A fitted model's guesses (not simulated directly).

With ML-r2SCAN, we obtain for La₂BaPd₄Sn₃ (space group P4̄m2) a formation energy of -0.8 eV/atom.
With ML-HSEsol, we obtain for CuCs₂₇As₂₇I (space group R3) a formation energy of -0.6 eV/atom.
With ML-r²SCAN+rVV10, we obtain for Li2ZnSnS4 (space group Pmn21) a formation energy of -1.0 eV/atom.
Calculations on LaCu3S3 (space group P-31m) with ML-HSE06 yield a formation energy of -1.1 eV/atom.
With ML-r2SCAN, we obtain for ThMnCo₄ (space group P6̄m2) a formation energy of -0.1 eV/atom.
Calculations on BaPdZn3 (space group Cmcm) with ML-r²SCAN+rVV10 yield a formation energy of -0.4 eV/atom.
With ML-r2SCAN, we obtain for Sc3TiC2S2 (space group P3m1) a formation energy of -1.5 eV/atom.
With ML-r2SCAN, we obtain for Ru6ZnP4 (space group P-6m2) a formation energy of -0.5 eV/atom.
With ML-r2SCAN, we obtain for La₃Cu₂ (space group P4/mmm) a formation energy of -0.1 eV/atom.
Calculations on NaLi₂YGaAs₃ (space group P1̄) with ML-r2SCAN yield a formation energy of -0.9 eV/atom.
With ML-HSEsol, we obtain for CuIn₁₅Se₈S₁₆ (space group Pm) a formation energy of -0.6 eV/atom.
Calculations on Y₃SnB (space group Pm3̄m) with ML-r2SCAN yield a formation energy of -0.6 eV/atom.
Calculations on HoMnFe₄ (space group F4̄3m) with ML-r2SCAN yield a formation energy of 0.0 eV/atom.
With ML-r2SCAN, we obtain for Re2GaBa3 (space group P4mm) a formation energy of 0.0 eV/atom.
With ML-r²SCAN+U, we obtain for Bi₂Rh₂O₇ (space group Fd3̄m) a formation energy of -1.1 eV/atom.
With ML-r2SCAN, we obtain for V₈SeN₄F₃ (space group Pmm2) a formation energy of -1.5 eV/atom.